Values estimated by a neural network for real and hypothetical materials

Crystal  Theory  Remark  Result
Pt₃Rh on an a-HfSiO₄ substrate, with 2 interfacial O atoms per nm²  ML-r2SCAN  a learned potential made the glass  W_sep (unrelaxed) 1.03 J/m^2
amorphous Si66Pd31Ti3 oxide  an ML model of a learned potential  -  specific mass 2.76 g cm⁻³